* SrZn2Te2O7 (space group C2): ML-r²SCAN electron-polaron mass m_pol 5.9 m0
* BaNdAgTe3 (space group P21/m): ML-r²SCAN+rVV10 and r²SCAN electron-polaron mass m_pol 0.56 m0
* Rb2Sn(IO3)6 (space group R-3): ML-r²SCAN electron-polaron mass m_pol 2.42 m0
* As2P (space group Cm): ML-r²SCAN electron-polaron mass m_pol 0.285 m0
* TaTeO5 (space group P1): ML-r²SCAN electron-polaron mass m_pol 2.33 m0
* Ca4As6O19 (space group P-1): ML-r²SCAN electron-polaron mass m_pol 0.82 m0
* Gd4Sc2O9 (space group Pccn): ML-r²SCAN electron-polaron mass m_pol 1.59 m0
* Zn6Si2GeO12 (space group P21): ML-r²SCAN electron-polaron mass m_pol 0.51 m0
* Th5Pd4Se5O24 (space group P63/mmc): ML-r²SCAN electron-polaron mass m_pol 6.6 m0
* ZnMgP3O2N5 (space group P21/c): ML-r²SCAN electron-polaron mass m_pol 0.70 m0
* CsZn21Sn14Te7P29 (space group Cm): ML-r²SCAN+rVV10 and r²SCAN electron-polaron mass m_pol 0.160 m0
* Si3P4 (space group P-43m): ML-r²SCAN electron-polaron mass m_pol 0.314 m0
* BaZn(WO4)2 (space group P-3): ML-r²SCAN electron-polaron mass m_pol 11.1 m0
* Y2O2S (space group R-3m): ML-r²SCAN electron-polaron mass m_pol 1.03 m0
* Y2GaSbO7 (space group Imma): ML-r²SCAN electron-polaron mass m_pol 0.58 m0
* Sc2PoSe4 (space group C2): ML-r²SCAN+rVV10 and r²SCAN electron-polaron mass m_pol 0.83 m0
* Mg2TiSe4 (space group Fd-3m): ML-r²SCAN+rVV10 and r²SCAN electron-polaron mass m_pol 1.46 m0
* Cs3Sb (space group P63/mmc): ML-r²SCAN+rVV10 and r²SCAN electron-polaron mass m_pol 0.246 m0
* PdS2 (space group R-3m): ML-r²SCAN+rVV10 and r²SCAN electron-polaron mass m_pol 0.337 m0
* Ag3SbS4 (space group I-42m): ML-r²SCAN electron-polaron mass m_pol 0.114 m0
* LiTl2TaS4 (space group C2): ML-r²SCAN+rVV10 and r²SCAN electron-polaron mass m_pol 1.70 m0
* Ca3LaInO6 (space group R-3c): ML-r²SCAN electron-polaron mass m_pol 0.83 m0
* Mn2GeO4 (space group I-42d): ML-r²SCAN electron-polaron mass m_pol 0.48 m0
* SrBiO2Cl (space group Cmcm): ML-r²SCAN electron-polaron mass m_pol 1.93 m0
* TiSn2Hg3F18 (space group R-3): ML-r²SCAN electron-polaron mass m_pol 1.60 m0
* Sr2Ca2SbAsO (space group I4mm): ML-r²SCAN+rVV10 and r²SCAN electron-polaron mass m_pol 0.275 m0
* Li4TiTe4 (space group I-42m): ML-r²SCAN electron-polaron mass m_pol 2.17 m0
* AgGa(SO4)2 (space group C2/m): ML-r²SCAN electron-polaron mass m_pol 1.05 m0
* ErAgS2 (space group Pnma): ML-r²SCAN electron-polaron mass m_pol 1.09 m0
* Ba8Ca12Sb5Te2Se3N5 (space group P1): ML-r²SCAN electron-polaron mass m_pol 0.67 m0
* Sr2InO3F (space group P4/nmm): ML-r²SCAN electron-polaron mass m_pol 0.71 m0
* ZrW2O8 (space group P63/m): ML-r²SCAN electron-polaron mass m_pol 2.67 m0